Surrogate-model predictions for possibly hypothetical materials.

We ran ML-DFT-r2SCAN on the (10-14) surface of AuPtSe2 [R-3m] and found that its surface energy is 0.42 J/m2.
We ran ML-DFT-r2SCAN on the (103) surface of Ta5SiB2 [I4/mcm] and found that its surface energy is 3.33 J/m2.
We ran ML-DFT-PBEsol on the (10-10) surface of Sc3O4 [P321] and found that its surface energy is 1.32 J/m2.
When a monoclinic Cl₄₈InSb₁₅(011) slab [Cm, no. 8] is calculated with ML-r²SCAN+rVV10, the surface energy is 0.15 J/m2.
We ran ML-DFT-r2SCAN on the (211) surface of Sr4Ca12Sb2Te6Rh9 [Im-3m] and found that its surface energy is 0.77 J/m2.
When the (210) surface of Ta3B [P4/mbm] is calculated with ML-DFT-r2SCAN, the surface energy is 3.15 J/m2.
We ran ML-DFT-r2SCAN on an orthorhombic CsO₆TaW(010) slab [Imma, no. 74] and found that its surface energy is 0.88 J/m2.
When a tetragonal Al₂LiTa(112) slab [P4/mmm, no. 123] is calculated with ML-DFT-PBEsol, the surface energy is 1.75 J/m2.
We ran ML-r²SCAN+rVV10 on a monoclinic Nb₂O₁₃Se₄(011) slab [Pc, no. 7] and found that its surface energy is 0.68 J/m2.
We ran ML-DFT-r2SCAN on a hexagonal Be₆Ga₃Ta₄W₃₁(11-24) slab [P6₃mc, no. 186] and found that its surface energy is 3.35 J/m2.
We ran ML-DFT-r2SCAN on a rhombohedral LiTa₃(01-18) slab [R3m, no. 160] and found that its surface energy is 1.99 J/m2.
We ran ML-r²SCAN+rVV10 on the (001) surface of Cs2La2Cd2Br9Cl3 [C2/c] and found that its surface energy is 0.21 J/m2.